Gd3NiAlTe7 in No. 173, evaluated at temperature T = 300 K
functional: ML-DFT-r2SCAN
percentage contribution of four-phonon processes to the scattering of heat-carrying phonons: 6.7

Ni3Co2 in No. 64
functional: ML-DFT-r2SCAN
solar absorptivity of the opaque material: 28.8 %